Surrogate-model predictions

| Compound | Theory | Remark | Work of separation [J/m²] |
|---|---|---|---|
| TiAl(101) on KCl(110) (rock salt structure) | ML-r²SCAN+rVV10 | this method failed a lab check: a work of adhesion's change between two substrates | 0.56 |
| Nb3Ge(100) [Pm-3n] on ZrRu(100) [Pm-3m] | ML-r²SCAN+rVV10 | - | 5.08 |
| HfO2(100) [P42/nmc] on SrF2(110) [Fm-3m] | ML-r²SCAN+rVV10 | - | 1.17 |
| Pa-3 PtAs2(100) on I4/mmm Ba2ZrO4(001) | ML-r²SCAN+rVV10 | - | 0.81 |
| Fm-3m Ir(100) on Cmcm ZrSi2(001) | ML-r²SCAN+rVV10 | - | 5.08 |
| Ir3Si4(100) [Pnma] on YCuO2(10-10) [P63/mmc] | ML-r²SCAN+rVV10 | this method failed a lab check: work of separation | 2.34 |
| CuAl2(211) [I4/mcm] on YSi2(103) [I41/amd] | ML-r²SCAN+rVV10 | - | 1.89 |
| interface between Zn(0001) and NaTaO3(001) (orthorhombic perovskite type) | ML-r²SCAN+rVV10 | this method failed a lab check: a work of adhesion's change between two substrates | 0.56 |
| Zr3AlN(001) [Cmcm] on Ti3AlN(110) [Pm-3m] | ML-r²SCAN+rVV10 | - | 3.71 |
| MoC(10-10) [P-6m2] on RbN3(112) [I4/mcm] | ML-r²SCAN+rVV10 | this method failed a lab check: work of separation | 0.65 |
| P63/mmc Ti(10-10) on P63/mmc Ru(10-11) | ML-r²SCAN+rVV10 | - | 6.12 |
| P63/mmc V2AlC(0001) on Pm-3n Mo3Ga(100) | ML-r²SCAN+rVV10 | - | 5.15 |